Properties predicted by machine learning for real and hypothetical materials

C12H8CuIN4 in P-1
functional: ML-r2SCAN+rVV10
hole mass: 8.2 m_e